Estimated by a model fitted to DFT

Within ML-r2SCAN+rVV10, MAX-phase Ti2GaN(0001) deposited on rhombohedral Fe2O3(0001) (remark: this method failed a lab check: work of separation) is found to have a work of separation W_sep of 3.9 J m-2. Within ML-r2SCAN+rVV10, P6/mmm LaCu2(0001) on F-43m AlP(110) (remark: this method failed a lab check: work of separation) is found to have a work of separation W_sep of 1.8 J m-2. Within ML-r2SCAN+rVV10, B2 TiTc(100) deposited on tetragonal Mo5Si3(100) is found to have a work of separation W_sep of 5.2 J m-2. Within ML-r2SCAN+rVV10, tetragonal Si3Ge(110) [diamond structure (100)] deposited on orthorhombic SrBi2Ta2O9(100) is found to have a work of separation W_sep of 3.1 J m-2. Within ML-r2SCAN+rVV10, cubic CdF2(110) deposited on pyroxene-type BiGaO3(001) is found to have a work of separation W_sep of 1 J m-2. tetragonal V3B2(100) deposited on tetragonal Pb2ZrTiO6(110) [perovskite (100)] was studied in ML-r2SCAN+rVV10 (remark: this method failed a lab check: work of separation), where its work of separation W_sep equals 3.1 J m-2. orthorhombic YGe(010) deposited on cubic ZnS(110) was studied in ML-r2SCAN+rVV10 (remark: this method failed a lab check: work of separation), where its work of separation W_sep equals 1.1 J m-2. Within ML-r2SCAN+rVV10, I4/mcm Hf2Si(001) on I4/mcm Zr2Si(001) is found to have a work of separation W_sep of 5 J m-2. Within ML-r2SCAN+rVV10, C2/m Nb2Se(100) on P42/nmc Nb4O5(100) is found to have a work of separation W_sep of 2.4 J m-2. Pm-3m YPt3(110) on P63/mmc Co(10-11) was studied in ML-r2SCAN+rVV10, where its work of separation W_sep equals 3.8 J m-2. fcc Pd(110) deposited on orthorhombic Pd2B(110) was studied in ML-r2SCAN+rVV10, where its work of separation W_sep equals 3.3 J m-2. Within ML-r2SCAN+rVV10, P6/mmm ThIr5(11-21) on P-31c Ti3O(0001) is found to have a work of separation W_sep of 5.7 J m-2.